Estimated by a model fitted to DFT

Within ML-estimated HSE, a pair made of an Al interstitial and P on the Al site (Alᵢ–P_Al) in θ-aluminum(III) oxide in C2/m (remark: shallow levels aren't counted) is found to have a transition level above valence band (+5/+3) of 2.31 eV. Within surrogate HSE, C on Zr's site next to Se on O's site in monoclinic ZrO2 in P21/c (remark: shallow levels aren't counted) is found to have a transition level above valence band (+6/+4) of 0.42 eV. Te on C's site next to a vacancy of C in 4H-SiC in P63mc was studied in estimated HSE (remark: shallow levels aren't counted), where its transition level above valence band (+3/+2) equals 0.54 eV. A pair made of an O interstitial and Fe on the Hf site (Oᵢ–Fe_Hf) in polar orthorhombic hafnium(IV) oxide in Pca2₁ was studied in surrogate HSE (remark: shallow levels aren't counted), where its transition level above valence band (-3/-4) equals 3.56 eV. A pair made of K at an interstitial site and As on the O site (Kᵢ–As_O) in sinoite (disilicon dinitride oxide) was studied in estimated HSE (remark: shallow levels aren't counted), where its transition level above valence band (0/-2) equals 5.92 eV.